Estimates for ideal, clean interfaces

crystal, functional, remark, work of separation [J/m²]
TaN(10-10) [P-6m2]/cubic NaBr(100) junction, estimated r2SCAN+rVV10, this method failed a lab check: work of separation, 0.3
orthorhombic ZrGe(010)/orthorhombic Sr2SnS4(100) junction, estimated r2SCAN+rVV10, this method failed a lab check: work of separation, 1.11
tetragonal In(101)/rhombohedral CsICl2(12-32) junction, estimated r2SCAN+rVV10, this method failed a lab check: work of separation, 0.25
CuPd(110) on Sn-ended Zr2SnC(0001) (211 MAX structure), estimated r2SCAN+rVV10, "this method has passed no lab check, and failed one on pairs that react", 3.16
tetragonal TaTe4(110)/orthorhombic Ca2SnO4(101) junction, estimated r2SCAN+rVV10, this method failed a lab check: work of separation, 0.5
P63/mmc Zr2InN(0001) on P63/mmc Ta4AlC3(0001), estimated r2SCAN+rVV10, -, 4.34
Fm-3m ScB12(100) on P63/mmc Li3As(0001), estimated r2SCAN+rVV10, this method failed a lab check: work of separation, 1.5
I-42m Cu2HgGeS4(001) on Cmc21 Ca3Ti2O7(100), estimated r2SCAN+rVV10, -, 0.87
Rh(111) coating on TiB(101), estimated r2SCAN+rVV10, "this method has passed no lab check, and failed one on pairs that react", 4.75
Im-3m Na(110) on Imma BaPbO3(121), estimated r2SCAN+rVV10, this method failed a lab check: work of separation, 2.11
tetragonal Ta2B(101)/tetragonal TiSb2(110) junction, estimated r2SCAN+rVV10, -, 3.22
P63/mmc Hf(10-11) on Fm-3m NaCl(100), estimated r2SCAN+rVV10, this method failed a lab check: work of separation, 0.55
orthorhombic PdSe2(001)/cubic MgO(100) junction, estimated r2SCAN+rVV10, -, 0.57
cubic ScSe(100)/tetragonal Ir3Si(101) junction, estimated r2SCAN+rVV10, -, 2.86
tetragonal CaHBr(001)/rhombohedral Sr3V2O8(01-12) junction, estimated r2SCAN+rVV10, -, 0.33
I-42d MgSiAs2(001) on I4/mmm Rb2HgO2(001), estimated r2SCAN+rVV10, -, 0.45